Estimated by a model fitted to DFT

We ran estimated r2SCAN+rVV10 on NaInS$_{2}$(10$\bar{1}$1) covered by Nb(110) (remark: this method failed a lab check: work of separation) and found that its ideal work of separation is 2.31 J m-2. We ran estimated r2SCAN+rVV10 on ScPtSb(100) covered by YGe$_{3}$(010) (remark: this method failed a lab check: work of separation) and found that its ideal work of separation is 2.03 J m-2. We ran estimated r2SCAN+rVV10 on Al$_{4}$C$_{3}$(0001) covered by monoclinic MoO$_{2}$(10$\bar{1}$) (remark: this method failed a lab check: work of separation) and found that its ideal work of separation is 1.18 J m-2. We ran estimated r2SCAN+rVV10 on PtGe$_{2}$(110) covered by YSe(100) and found that its ideal work of separation is 1.57 J m-2. When Ca$_{2}$PI(10$\bar{1}$4) covered by SrPd$_{2}$(100) is calculated with estimated r2SCAN+rVV10 (remark: this method failed a lab check: work of separation), the ideal work of separation is 1.15 J m-2. When ThP(100) covered by CrSb(0001) is calculated with estimated r2SCAN+rVV10, the ideal work of separation is 1.67 J m-2. When HfSiS(001) covered by Cs(100) is calculated with estimated r2SCAN+rVV10, the ideal work of separation is 0.59 J m-2. We ran estimated r2SCAN+rVV10 on TaC(100) covered by Os(10$\bar{1}$1) and found that its ideal work of separation is 3.89 J m-2. When CoAl(110) covered by MgB$_{2}$(10$\bar{1}$1) is calculated with estimated r2SCAN+rVV10, the ideal work of separation is 2.92 J m-2. When C2/m Pt3Si(10-1) on Pm-3m KMgH3(110) is calculated with estimated r2SCAN+rVV10 (remark: this method failed a lab check: work of separation), the ideal work of separation is 1.48 J m-2. We ran estimated r2SCAN+rVV10 on PdCoO$_{2}$(01$\bar{1}$5) covered by TaC(100) and found that its ideal work of separation is 2.19 J m-2. When MgPd(100) covered by TaN(11$\bar{2}$0) (P$\bar{6}$2m) is calculated with estimated r2SCAN+rVV10, the ideal work of separation is 2.61 J m-2. We ran estimated r2SCAN+rVV10 on HfS$_{2}$(0001) covered by NdMg$_{2}$(110) (remark: this method failed a lab check: work of separation) and found that its ideal work of separation is 1.42 J m-2. When Cu$_{2}$ZnSiTe$_{4}$(001) covered by Au(110) is calculated with estimated r2SCAN+rVV10 (remark: this method failed a lab check: work of separation), the ideal work of separation is 1.18 J m-2. When the Pd(111)/AlN(11$\bar{2}$0) interface is calculated with estimated r2SCAN+rVV10 (remark: this method failed its lab check), the ideal work of separation is 2.35 J m-2. We ran estimated r2SCAN+rVV10 on Bi$_{2}$SiO$_{5}$(100) covered by CoGa(110) (remark: this method failed a lab check: work of separation) and found that its ideal work of separation is 1.23 J m-2. When WSe$_{2}$(0001) covered by SrIn$_{2}$O$_{4}$(100) is calculated with estimated r2SCAN+rVV10, the ideal work of separation is 0.43 J m-2. We ran estimated r2SCAN+rVV10 on Ag$_{2}$O(110) covered by Co$_{2}$FeSi(110) (remark: this method failed a lab check: work of separation) and found that its ideal work of separation is 2.06 J m-2. When LiNbO$_{3}$(11$\bar{2}$0) covered by HgF$_{2}$(100) is calculated with estimated r2SCAN+rVV10, the ideal work of separation is 1.86 J m-2. We ran estimated r2SCAN+rVV10 on the Al(111)/LaScO$_{3}$(100) interface (remark: this method failed a lab check: a work of adhesion's change between two substrates) and found that its ideal work of separation is 1.27 J m-2. When the Sr(111)/baddeleyite-structured ZrO$_{2}$($\bar{1}$11) interface is calculated with estimated r2SCAN+rVV10 (remark: this method failed a lab check: a work of adhesion's change between two substrates), the ideal work of separation is 1.01 J m-2. When Pmn21 Ag3AsS4(110) on Pnma Ca2SiO4(100) is calculated with estimated r2SCAN+rVV10, the ideal work of separation is 0.68 J m-2. When VB$_{2}$(10$\bar{1}$1) covered by PtSn$_{2}$(111) is calculated with estimated r2SCAN+rVV10, the ideal work of separation is 1.52 J m-2. We ran estimated r2SCAN+rVV10 on CuAl(001) covered by ThRh$_{3}$(100) and found that its ideal work of separation is 5.74 J m-2.